{"compound": "β-Ga2O3(001)/Li interface", "method": "ML-r2SCAN with HSE06 band edges", "remark": "this method failed a lab check", "electron barrier [eV]": -0.26}
{"compound": "cubic ordered In0.5Al0.5", "space_group": "Pm-3m", "method": "ML-r²SCAN", "mean linear thermal expansion at 300 K [ppm/K]": 24.3}
{"compound": "orthorhombic RaZnH2F2", "space_group": "Pnma", "system": "(011) surface plane", "method": "ML-r²SCAN", "ionization energy [eV]": 5.12}
{"compound": "CaO(100) [Fm-3m] on a NiTe2(0001) [P-3m1] substrate", "method": "ML-r2SCAN+rVV10", "remark": "this method failed a lab check", "work of separation [J/m²]": 0.44}
{"compound": "orthorhombic Si15H14F2N2O", "space_group": "P21212", "method": "ML-r2SCAN+rVV10", "formation energy [eV per atom]": -0.44}
{"compound": "Si2N2O(010)/Zn(0001) interface", "method": "ML-r2SCAN+rVV10 with HSE06 band edges", "electron barrier [eV]": 4.06}
{"compound": "non-crystalline 73.4ZrO2-26.6Bi2O3 (mol%)", "method": "ML-r2SCAN with HSE06's shift", "remark": "a learned potential made the glass; this method failed a lab check", "estimated Tauc gap [eV]": 3.70}
{"compound": "trigonal NiCu5O3", "space_group": "P-3m1", "system": "(0001) surface plane", "method": "ML-r²SCAN", "ionization energy [eV]": 5.41}
{"compound": "monoclinic AlPSe4", "space_group": "C2/c", "system": "(110) surface plane, from the bulk band edges", "method": "ML-HSE06", "ionization energy [eV]": 6.27}
{"compound": "Cu2GeTe3(121) [Imm2] contact on BaSi2O5(100) [Pnma]", "method": "ML-r2SCAN+rVV10 with HSE06 band edges", "remark": "this method failed a lab check", "electron barrier [eV]": 4.21}
{"compound": "non-crystalline Si0.91Ta0.09O1.462N0.389", "method": "ML-r²SCAN", "remark": "a learned potential made the glass", "estimated gap with tail states [eV]": 2.74}
{"compound": "largely disordered AlLu on amorphous ZrO2", "method": "ML-r²SCAN", "remark": "a learned potential made the glass", "unrelaxed work of separation [J/m²]": 4.20}
{"compound": "tetragonal Ba4Ti3O10", "space_group": "I4/mmm", "method": "ML-r2SCAN and r2SCAN+rVV10", "static dielectric constant": 103}
{"compound": "hexagonal BaCuZn", "space_group": "P63/mmc", "system": "(10-10) surface plane", "method": "ML-r²SCAN", "surface energy [J/m²]": 0.66}
{"compound": "MgIn8Co2Pb4", "space_group": "Cm", "method": "ML-r²SCAN", "phonon-limited resistivity at 300 K [μΩ cm]": 73}
{"compound": "a-Co61B21Ti9W9", "method": "ML-r²SCAN", "remark": "a learned potential made the glass", "formation energy [eV/atom]": -0.03}
{"compound": "orthorhombic Co7ZnB4", "space_group": "Cmmm", "method": "ML-r²SCAN", "estimated band gap [eV]": 0.00}
{"compound": "hexagonal NaSnP", "space_group": "P63mc", "system": "(10-12) surface plane, from the bulk band edges", "method": "ML-r²SCAN", "ionization energy [eV]": 3.94}
{"compound": "monoclinic TiSc5N5", "space_group": "C2/m", "system": "(20-1) surface plane", "method": "ML-r²SCAN", "surface energy [J/m²]": 1.37}
{"compound": "BaSrCu2", "space_group": "P-3m1", "method": "ML-r2SCAN+rVV10, from the Fermi surface", "mean plasma frequency [eV]": 3.13}
{"compound": "monolayer MoS2/1T-TaS2 interface", "method": "ML-r2SCAN+rVV10", "unrelaxed work of separation [J/m²]": 0.31}
{"compound": "Zn0.875Mg0.125S/GaAs0.1875P0.8125 heterostructure, strained to In0.1875Ga0.8125P (001)", "method": "ML-HSE06 + SOC", "remark": "this method failed a lab check", "hole barrier from the first layer into the second [eV]": -1.27}
{"compound": "Pm-3n Mo3Ga(100) on I41/amd HfSiO4(101)", "method": "ML-r2SCAN+rVV10 with HSE06 band edges", "remark": "this method failed a lab check", "electron barrier [eV]": 3.14}
{"compound": "non-crystalline Si0.96Sc0.04O1.251N0.486", "method": "ML-r²SCAN", "remark": "a learned potential made the glass", "estimated gap with tail states [eV]": 3.40}